Pm-3n V3Sb(110) on Fd-3m Si(110) by ML-r2SCAN+rVV10 (remark: this method failed a lab check) → interface separation energy 4.79 J m⁻²
cubic CeO2(111)/orthorhombic Au2O3(110) heterostructure by ML-r2SCAN+rVV10 with HSE06 band edges → valence band offset Ev(film) − Ev(substrate) -0.85 eV
Al3Tc on amorphous SiO2 by ML-DFT-r2SCAN (remark: a learned potential made the glass; this method failed a lab check) → Φm,eff 3.95 eV
melt-quenched amorphous Sb0.35Se0.35Te0.3 by ML-r2SCAN+rVV10 (remark: a learned potential made the glass) → ρ 5.52 g cm⁻³
monoclinic K6Mg2O17Si2Ta4 in P21/c, at 300 K by ML-DFT-r2SCAN → lattice thermal conductivity without isotope scattering 2.67 W/m-K
cubic NTa3Zn3 in Fd-3m, Ta/Zn site exchange, charge: 0 by ML-DFT-r2SCAN → site-exchange energy for two neighboring atoms 3.05 eV
rhombohedral AtLu6O12 in R-3 by ML-r2SCAN+rVV10 → me* 2.15 mₑ
rhombohedral Br6EuSn2 in R-3m by ML-r2SCAN+rVV10 → bulk elastic modulus 15.7 GPa
rhombohedral BBeHf3N2 in R3m by ML-DFT-r2SCAN → ΔEf -1.36 eV/atom
Mg2SnGeN4 in Pc by ML-r2SCANh → ε(0) 8.7
orthorhombic CrGe2V in Pbam by ML-r2SCAN+rVV10 → ΔEf -0.18 eV/atom
BaMgGe in P213, temperature: 300 by ML-r2SCAN+rVV10 → isotopically pure average lattice thermal conductivity at 300 K (r2SCAN, BTE) 2.48 W/m-K